Machine-learning estimates, not calculations

Formula; Space group; System; Method; Remark; Result
ZrO2; P21/c; Ag migration by the vacancy mechanism, monoclinic, on Zr's site, paired with a vacancy of Zr, charge -6; ML-estimated r2SCAN; -; migration barrier 2.3 eV
monoclinic hafnium(IV) oxide; P2₁/c; beryllium on the hafnium site adjacent to lithium at an interstitial site; ML-predicted HSE06; -; binding energy (positive if they attract) (Be_Hf(+1) + Li_i(+1) → Be_Hf–Li_i(+2)) 0.99 eV
4H-carborundum; -; silver on the carbon site adjacent to vanadium on the silicon site; ML-HSE06; shallow levels aren't counted; transition level above valence band (0/-1) 1.56 eV
diamond-cubic carbon; -; vacancy-mediated oxygen diffusion on the carbon sublattice, q = +2; ML-predicted r2SCAN; -; migration barrier 6.85 eV
ordered zincblende Si₀.₅Ge₀.₅; -; tantalum diffusing interstitially, q = +3; surrogate r2SCAN; -; migration barrier 1.88 eV
2H-MoS2; P63/mmc; Se on S's site next to interstitial Cu; estimated HSE06; -; binding energy (positive if they attract) (between neutral defects) 0 eV
β-gallium sesquioxide; -; arsenic diffusing interstitially, q = +1; surrogate r2SCAN; -; migration barrier 0.48 eV
theta-aluminum(III) oxide; -; silicon on the oxygen site adjacent to zirconium on the aluminum site; estimated HSE06; -; binding energy (positive if they attract) (Si_O(-2) + Zr_Al(0) → Si_O–Zr_Al(-2)) 1.16 eV
zincblende gallium monophosphide; -; vacancy-mediated oxygen diffusion on the phosphorus sublattice, q = +2; estimated r2SCAN; -; migration barrier 2.79 eV
BN; F-43m; Ti on B's site next to interstitial Na; surrogate HSE06; shallow levels aren't counted; transition level above valence band (+2/+1) 2.8 eV
zincblende cadmium(II) telluride; -; cobalt diffusing interstitially, q = +1; ML-r2SCAN; -; migration barrier 0.49 eV
hexagonal gallium mononitride; -; silicon on the gallium site adjacent to oxygen at an interstitial site; surrogate HSE06; shallow levels aren't counted; transition level above valence band (+1/-1) 2.28 eV
wurtzite BeO; P63mc; interstitial Co next to interstitial Li; ML-estimated HSE06; -; binding energy (positive if they attract) (Co_i(0) + Li_i(+1) → Co_i–Li_i(+1)) 0.42 eV
Si₂N₂O (disilicon dinitride oxide); Cmc2₁; calcium on the silicon site adjacent to magnesium on the silicon site; ML-estimated HSE06; shallow levels aren't counted; transition level above valence band (+2/+1) 0 eV
low quartz (silicon(IV) oxide); -; silver on the silicon site adjacent to chromium at an interstitial site; ML-HSE06; -; binding energy (positive if they attract) (Ag_Si(-3) + Cr_i(0) → Ag_Si–Cr_i(-3)) 1.34 eV
anatase titanium(IV) oxide; I4₁/amd; rhenium on the titanium site adjacent to an oxygen-site vacancy; surrogate HSE06; -; binding energy (positive if they attract) (Re_Ti(+3) + v_O(+2) → Re_Ti–v_O(+5)) -0.56 eV
fcc elemental rhodium; -; helium diffusing interstitially; ML-predicted r2SCAN; -; migration barrier 0.45 eV
zincblende gallium(III) antimonide; -; fluorine on the antimony site adjacent to iron on the gallium site; estimated HSE06; -; binding energy (positive if they attract) (Fermi level at the conduction band's bottom) 0.3 eV
hexagonal lanthanum sesquioxide; -; lanthanum on the oxygen site adjacent to rhenium on the lanthanum site; surrogate HSE06; shallow levels aren't counted; transition level above valence band (-1/-2) 4.46 eV
cubic zinc telluride; -; hafnium on the zinc site adjacent to lithium on the zinc site; ML-estimated HSE06; -; binding energy (positive if they attract) (Fermi level at the valence band's top) 0.66 eV
diamond cubic elemental silicon; -; chromium at an interstitial site adjacent to hydrogen at an interstitial site; ML-estimated HSE06; shallow levels aren't counted; transition level above valence band (+1/0) 0.24 eV
HfZrO4; Pc; Ge on Hf's site next to Na on Hf's site, an ordered alloy; estimated HSE06; shallow levels aren't counted; transition level above valence band (0/-1) 1.01 eV
zincblende gallium monoarsenide; -; barium on the gallium site adjacent to fluorine at an interstitial site; estimated HSE06; shallow levels aren't counted; transition level below conduction band (0/-1) 0.8 eV
wurtzite ZnO; P63mc; Sn on Zn's site next to Ta on Zn's site; estimated HSE06; -; binding energy (positive if they attract) (Sn_Zn(+1) + Ta_Zn(+1) → Sn_Zn–Ta_Zn(+2)) -0.01 eV